Estimates for ideal, clean interfaces

BaSrTi$_{2}$O$_{6}$(100) [perovskite (110)] covered by RuO$_{2}$(100) was studied in surrogate r2SCAN+rVV10 (remark: this method failed a lab check: work of separation), where its work of separation (WoS) equals 2.1 J/m².